Machine-learning estimates, not calculations

Task: estimate the ML-predicted HSE06 result for the $\mathrm{Si_{i}}$-$\mathrm{Si_{i}}$ associate in c-Si (remark: shallow levels aren't counted).
Answer: ε(+/0) − E$_{v}$ 0.37 eV

Q: What does estimated HSE06 give for the $\mathrm{Be_{Hf}}$-$\mathrm{V_{O}}$ associate in monoclinic HfO$_{2}$ (remark: shallow levels aren't counted)?
A: The ε(-/2-) − E$_{v}$ is 5.04 eV.

Task: estimate the ML-predicted HSE06 result for Be on Zn's site next to Sn on Zn's site in wurtzite ZnO in P63mc (remark: shallow levels aren't counted).
Answer: ε(2+/+) − E$_{v}$ 2.31 eV

Q: What does ML-predicted HSE06 give for the $\mathrm{Be_{B}}$-$\mathrm{Fe_{i}}$ associate in h-BN (remark: shallow levels aren't counted)?
A: The ε(+/0) − E$_{v}$ is 2.21 eV.

Q: What does ML-estimated HSE06 give for Be on Al's site next to Be on Al's site in alpha-Al2O3 in R-3c (remark: shallow levels aren't counted)?
A: The ε(-/2-) − E$_{v}$ is 2.05 eV.

Q: What does ML-estimated HSE06 give for the $\mathrm{Zn_{Mg}}$-$\mathrm{Na_{i}}$ associate in rock-salt MgO (remark: shallow levels aren't counted)?
A: The ε(0/-) − E$_{v}$ is 6.4 eV.

Task: estimate the estimated HSE06 result for the $\mathrm{Cu_{Ga}}$-$\mathrm{Sn_{Ga}}$ associate in β-Ga$_{2}$O$_{3}$ in #12 (remark: shallow levels aren't counted).
Answer: ε(0/-) − E$_{v}$ 2.44 eV

Q: What does surrogate HSE06 give for the $\mathrm{Ga_{Sc}}$-$\mathrm{N_{i}}$ associate in cubic Sc$_{2}$O$_{3}$ (remark: shallow levels aren't counted)?
A: The ε(-/2-) − E$_{v}$ is 4.23 eV.

Task: estimate the surrogate HSE06 result for Na on Cu's site next to Si on O's site in Cu2O in Pn-3m (remark: shallow levels aren't counted).
Answer: ε(+/0) − E$_{v}$ 0.39 eV

Q: What does estimated HSE06 give for the $\mathrm{Ge_{W}}$-$\mathrm{Ti_{W}}$ associate in 2H-WSe$_{2}$ (remark: shallow levels aren't counted)?
A: The ε(0/-) − E$_{v}$ is 0.13 eV.

Task: estimate the surrogate HSE06 result for the $\mathrm{C_{O}}$-$\mathrm{Ca_{Hf}}$ associate in HfZrO$_{4}$ in #7 (ordered alloy) (remark: shallow levels aren't counted).
Answer: ε(-/2-) − E$_{v}$ 3.55 eV

Q: What does estimated HSE06 give for the $\mathrm{Fe_{Si}}$-$\mathrm{O_{i}}$ associate in α-quartz SiO$_{2}$ in #154 (remark: shallow levels aren't counted)?
A: The ε(-/2-) − E$_{v}$ is 5.11 eV.

Task: estimate the surrogate HSE06 result for the $\mathrm{Lu_{La}}$-$\mathrm{Cr_{i}}$ associate in hexagonal La$_{2}$O$_{3}$ (remark: shallow levels aren't counted).
Answer: ε(4+/3+) − E$_{v}$ 1.43 eV

Task: estimate the ML-HSE06 result for the $\mathrm{S_{Si}}$-$\mathrm{Na_{i}}$ associate in 4H-SiC in #186 (remark: shallow levels aren't counted).
Answer: ε(0/-) − E$_{v}$ 3.09 eV

Q: What does ML-HSE06 give for Sr on Y's site next to Ta on Y's site in cubic Y2O3 in Ia-3 (remark: shallow levels aren't counted)?
A: The ε(0/-) − E$_{v}$ is 5.1 eV.

Task: estimate the surrogate HSE06 result for the $\mathrm{Cr_{i}}$-$\mathrm{Na_{i}}$ associate in wurtzite AlN in #186 (remark: shallow levels aren't counted).
Answer: ε(4+/3+) − E$_{v}$ 0.17 eV

Q: What does surrogate HSE06 give for Ga on Mo's site next to O on S's site in 2H-MoS2 in P63/mmc (remark: shallow levels aren't counted)?
A: The ε(2-/3-) − E$_{v}$ is 1.11 eV.

Task: estimate the ML-estimated HSE06 result for the $\mathrm{Ga_{O}}$-$\mathrm{P_{Zn}}$ associate in InGaZnO$_{4}$ in #10 (ordered alloy) (remark: shallow levels aren't counted).
Answer: ε(2+/0) − E$_{v}$ 2.51 eV

Q: What does ML-estimated HSE06 give for the $\mathrm{Ti_{Ce}}$-$\mathrm{Na_{i}}$ associate in ceria (CeO$_{2}$) (remark: shallow levels aren't counted)?
A: The ε(+/0) − E$_{v}$ is 2.98 eV.

Q: What does ML-HSE06 give for C on Si's site next to P on Si's site in ZrSiO4 in I41/amd (remark: shallow levels aren't counted)?
A: The ε(2+/+) − E$_{v}$ is 0.63 eV.

Task: estimate the ML-HSE06 result for the $\mathrm{Sr_{Ga}}$-$\mathrm{Cl_{i}}$ associate in zinc-blende GaP (remark: shallow levels aren't counted).
Answer: ε(0/-) − E$_{v}$ 1.48 eV

Task: estimate the ML-predicted HSE06 result for Ca on Zr's site next to In on Zr's site in monoclinic ZrO2 in P21/c (remark: shallow levels aren't counted).
Answer: ε(-/3-) − E$_{v}$ 1.67 eV

Task: estimate the surrogate HSE06 result for the $\mathrm{Ge_{In}}$-$\mathrm{V_{In}}$ associate in zinc-blende InP (remark: shallow levels aren't counted).
Answer: ε(+/0) − E$_{v}$ 0.2 eV

Task: estimate the ML-estimated HSE06 result for I on N's site next to interstitial Si in β-Si3N4 in P63/m (remark: shallow levels aren't counted).
Answer: ε(4+/2+) − E$_{v}$ 1.75 eV